Estimated by a model fitted to DFT

crystal & space group & case & method & remark & result \\
\hline
corundum (Al2O3) & - & interstitial C next to interstitial Na & estimated HSE06 & shallow levels aren't counted & location of ε(0/-1) above the valence band edge 5 eV \\
β-Ga2O3 & - & substitutional C on the O site and the N-on-O substitution on neighbouring sites & ML-HSE06 & shallow levels aren't counted & thermodynamic charge transition level (+5/+4) from the valence band 0.65 eV \\
HfZrO4 & Pc & substitutional aluminum on the hafnium sublattice next to phosphorus in place of one hafnium atom, an ordered alloy & ML-HSE06 & shallow levels aren't counted & ε(-2/-4) − E_V 5.09 eV \\
cubic BN & - & Cl interstitial beside Si substituting for N & ML-HSE06 & - & binding energy (positive if they attract) (Si_N(-1) + Cl_i(-1) → Si_N–Cl_i(-2)) 0.29 eV \\
polar orthorhombic HfO2 & - & S on O's site next to Sr on Hf's site & ML-HSE06 & - & binding energy, neutral complex from neutral partners 3.01 eV \\
anatase TiO2 & - & substitutional hafnium on the titanium sublattice next to interstitial nitrogen & ML-estimated HSE06 & - & stabilization energy of the pair in Hf_Ti(0) + N_i(+2) → Hf_Ti–N_i(+2) 0.02 eV \\
4H-carborundum & - & vacancy-mediated vanadium diffusion on the C sublattice, charge state +2 & ML-predicted HSE06 & - & migration barrier 5.48 eV \\
silicon & - & F interstitial adjacent to an extra Co atom between lattice sites & estimated HSE06 & - & complex binding energy with E_F at the valence band's top -0.14 eV \\
ZB InP & - & nearest-neighbour pair of one F atom in place of a host P atom and Zr substituting for In & surrogate HSE06 & - & binding energy of the neutral pair 0.59 eV \\
rock-salt MgO & - & Nb in place of one Mg atom paired with a H interstitial & ML-predicted HSE06 & - & binding energy (positive if they attract) (Nb_Mg(0) + H_i(-1) → Nb_Mg–H_i(-1)) 0.84 eV \\
monoclinic ZrO2 & P21/c & Ba at a site normally held by Zr paired with one F atom in an interstitial position at nearest-neighbour distance & ML-HSE06 & shallow levels aren't counted & thermodynamic charge transition level (0/-1) from the valence band 0.97 eV \\
cubic Sc2O3 & Ia-3 & complex of Ga at an O site and interstitial Li & ML-estimated HSE06 & shallow levels aren't counted & energy of the +1/0 transition above the valence band top 3.07 eV \\
wurtzite AlN & - & Ba on Al's site next to Hf on Al's site & ML-HSE06 & - & pair binding energy at total charge +1 0.34 eV \\
2H-MoS2 & P63/mmc & 1NN complex of Cl substituting for S with the Ag_Mo substitutional defect & surrogate HSE06 & shallow levels aren't counted & transition level for -1/-2 relative to the VBM 1.02 eV \\
CoSi2 & - & Si-site Ti with an adjacent Si vacancy, fluorite-type & surrogate r2SCAN & - & rate-limiting migration barrier 1.86 eV \\
diamond (C) & - & substitutional arsenic on the carbon sublattice next to interstitial sodium & estimated HSE06 & shallow levels aren't counted & +1/0 charge-state transition energy above the VBM 4.05 eV \\
zinc-blende GaAs & - & substitutional Y on the Ga site next to Ca occupying one Ga site & estimated HSE06 & - & binding energy when E_F lies at mid-gap -0.07 eV \\
YOF & - & Cr interstitial, q = +3, rhombohedral & estimated HSE06 & - & energy barrier for diffusion (excluding formation) 2.14 eV \\
rhombohedral LaAlO3 & - & C_La-Ta_Al complex & ML-predicted HSE06 & shallow levels aren't counted & thermodynamic charge transition level (-1/-2) from the valence band 4.25 eV \\
germanium & - & first-neighbour pair formed by the N_i defect and one Sn atom in place of a host Ge atom & ML-HSE06 & shallow levels aren't counted & (+1/0) level measured from the valence band maximum 0.29 eV \\
zinc-blende SiGe & - & nearest-neighbour pair of the Sb_Ge substitutional defect and Y on the Si sublattice, an ordered alloy & ML-estimated HSE06 & - & binding energy in the neutral charge state 1.47 eV \\
β-Si3N4 & - & B on Si's site next to interstitial N & ML-estimated HSE06 & shallow levels aren't counted & +1/0 thermodynamic level below the CBM 4.6 eV \\
zinc-blende ZnTe & - & interstitial Co atoms [+1] & ML-estimated HSE06 & - & rate-limiting migration barrier 0.47 eV \\
HfSiO4 & I41/amd & migration of interstitial Ag, zircon-type, charge +2 & surrogate r2SCAN & - & hopping barrier for long-range diffusion 0.29 eV \\